{"compound": "CCa5N4(10-17) surface", "space_group": "R-3m", "method": "ML-DFT (r2SCAN)", "γ_surf [J/m2]": 0.6}
{"compound": "Cu8Ge7O24Sn(10-10) surface", "space_group": "P6_3mc", "method": "ML-r2SCAN+U+rVV10", "γ_surf [J/m2]": 1.2}
{"compound": "AgS7SiSm3(11-20) surface", "space_group": "P6_3", "method": "ML-r2SCAN+rVV10", "γ_surf [J/m2]": 1.0}
{"compound": "MoSc(10-10) surface", "space_group": "P-6m2", "method": "ML-DFT (r2SCAN)", "γ_surf [J/m2]": 1.6}
{"compound": "SbS2F6", "space_group": "P-1", "system": "(1-10) surface", "method": "ML-r2SCAN+rVV10", "γ_surf [J/m2]": 0.2}
{"compound": "BaZn2F6", "space_group": "P-31m", "system": "(2-1-12) surface", "method": "ML-r2SCAN+U", "γ_surf [J/m2]": 0.5}
{"compound": "Na2ZrO3", "space_group": "C2/m", "system": "(10-1) surface", "method": "ML-DFT (r2SCAN)", "γ_surf [J/m2]": 0.8}
{"compound": "Ga8Sr3(1 1 0) surface", "space_group": "Immm", "method": "ML-DFT (r2SCAN)", "γ_surf [J/m2]": 0.8}
{"compound": "As(10-12) surface", "space_group": "P6_3/mmc", "method": "ML-DFT (r2SCAN)", "γ_surf [J/m2]": 0.4}
{"compound": "AgNb3(1 0 0) surface", "space_group": "Pm-3n", "method": "ML-r2SCAN+rVV10", "γ_surf [J/m2]": 2.5}
{"compound": "AgLuMg2S4(1 3 1) surface", "space_group": "Cmmm", "method": "ML-DFT (r2SCAN)", "γ_surf [J/m2]": 0.5}
{"compound": "Ag2GaInTe4(1 0 1) surface", "space_group": "I-4", "method": "ML-r2SCAN+rVV10", "γ_surf [J/m2]": 0.4}